Surrogate-model predictions for real and hypothetical materials:

Mn4SSiB2 [P-6m2]
functional: ML-r²SCAN
hydrostatic bulk modulus: 137 GPa

BiCu₂Zn [I4mm, no. 107]
functional: ML-r²SCAN
hydrostatic bulk modulus: 70 GPa

SrPd₃P₂ [C2/m, no. 12]
functional: ML-r²SCAN
hydrostatic bulk modulus: 115 GPa

PbW [Fd3̄m, no. 227]
functional: ML-r²SCAN
hydrostatic bulk modulus: 77 GPa

Ca2CrNO6 [P21/m]
functional: ML-r2SCAN+U
hydrostatic bulk modulus: 117 GPa

ordered Sr₀.₅Ca₀.₅Sc₂ [C2, no. 5]
functional: ML-r²SCAN
hydrostatic bulk modulus: 31 GPa

C₁₄H₈N₂O₈ [P1̄, no. 2]
functional: ML-r2SCAN+rVV10
hydrostatic bulk modulus: 14 GPa

La14Mg2TiIn3 [P4/mmm]
functional: ML-r²SCAN
hydrostatic bulk modulus: 33 GPa

La₂PdAgAs₄ [P4̄m2, no. 115]
functional: ML-r2SCAN+rVV10
hydrostatic bulk modulus: 85 GPa

MgI₆Sn [P4/mmm, no. 123]
functional: ML-r²SCAN
hydrostatic bulk modulus: 13 GPa

Zn₃CoFe₈O₁₆ [P4̄m2, no. 115]
functional: ML-r2SCAN+U
hydrostatic bulk modulus: 187 GPa

Sr₂Au₂Te₂S [Pmna, no. 53]
functional: ML-r2SCAN+rVV10
hydrostatic bulk modulus: 44 GPa

Ti₉VGa₂Ni₅ [Cmm2, no. 35]
functional: ML-r²SCAN
hydrostatic bulk modulus: 148 GPa

Sr₃NbO₆ [R3̄, no. 148]
functional: ML-r²SCAN
hydrostatic bulk modulus: 94 GPa

BeFe₃(CO₃)₄ [R32, no. 155]
functional: ML-r2SCAN+U
hydrostatic bulk modulus: 114 GPa

F₃Pt [Pm3̄n, no. 223]
functional: ML-r²SCAN
hydrostatic bulk modulus: 81 GPa